strontium beryllium hafnium oxide Sr23BeHf4O32 in #8, (112) surface plane, from the bulk band edges / ML-DFT-r2SCAN / ionization potential: 3.88 eV
calcium lead fluoride Ca3PbF2 in #63, (010) surface plane, from the bulk band edges / ML-DFT-HSE06 / ionization potential: 2.88 eV
potassium niobium telluride KNbTe2 in #8, (001) surface plane, from the bulk band edges / ML-DFT-HSE06 / ionization potential: 1.81 eV
Ba2SrSiO in Pnma, (100) surface, from the bulk band edges / ML-DFT-r2SCAN / ionization potential: 1.72 eV
potassium zirconium molybdenum oxide K8ZrMo6O24 in #12, (001) surface plane, from the bulk band edges / ML-DFT-HSE06 / ionization potential: 7.90 eV
beta-iron(II) sulphate, (100) surface plane, from the bulk band edges / ML-r2SCAN+U / ionization potential: 7.66 eV
AgLaW2O8 in I-4m2, (1110) surface, from the bulk band edges / ML-DFT-HSE06 / ionization potential: 7.43 eV
zinc aluminum yttrium sulfide ZnAlYS4 in #74, (110) surface plane, from the bulk band edges / ML-DFT-HSE06 / ionization potential: 6.51 eV
Li3Nb3P4O15 in P-1, (001) surface, from the bulk band edges / ML-DFT-HSE06 / ionization potential: 4.97 eV
strontium calcium fluoride Sr2CaF6 in #64, (010) surface plane, from the bulk band edges / ML-DFT-r2SCAN / ionization potential: 8.23 eV
Cs3BAs2 in #15, (11-1) surface plane, from the bulk band edges / ML-r2SCAN+rVV10 / ionization potential: 2.78 eV
K6Rb4Li5In5Sb4As6 in #2, (14-1) surface plane, from the bulk band edges / ML-r2SCAN+rVV10 / ionization potential: 3.18 eV
ErZnAsSe in #129, (001) surface plane, from the bulk band edges / ML-r2SCAN+rVV10 (remark: 4f levels left out) / ionization potential: 5.16 eV
lithium silver selenide Li3AgSe2 in #72, (130) surface plane, from the bulk band edges / ML-DFT-HSE06 / ionization potential: 5.02 eV
thallium uranium plutonium sulfide Tl2UPu2S6 in #12, (001) surface plane, from the bulk band edges / ML-r2SCAN+rVV10 / ionization potential: 3.75 eV
thallium iron sulfide Tl3Fe2S4 in #62, (121) surface plane, from the bulk band edges / ML-DFT-HSE06 / ionization potential: 5.57 eV
C20H18 in #5, (001) surface plane, from the bulk band edges / ML-DFT-r2SCAN / ionization potential: 4.83 eV
PuSb4O12 in Im-3, (301) surface, from the bulk band edges / ML-DFT-HSE06 / ionization potential: 9.01 eV
nickelous fluoride in #225, (110) surface plane, from the bulk band edges / ML-r2SCAN+U / ionization potential: 8.32 eV
platinum vanadium oxide PtVO4 in #109, (110) surface plane, from the bulk band edges / ML-DFT-r2SCAN / ionization potential: 6.53 eV
CuNOF4 in C2/m, (101) surface, from the bulk band edges / ML-DFT-r2SCAN / ionization potential: 8.11 eV
K6H10PdPt in #164, (11-21) surface plane, from the bulk band edges / ML-DFT-r2SCAN / ionization potential: 3.65 eV
sodium iridium oxide Na4IrO5 in #79, (110) surface plane, from the bulk band edges / ML-DFT-r2SCAN / ionization potential: 4.00 eV
dicesium oxalate in #55, (021) surface plane, from the bulk band edges / ML-DFT-HSE06 / ionization potential: 6.04 eV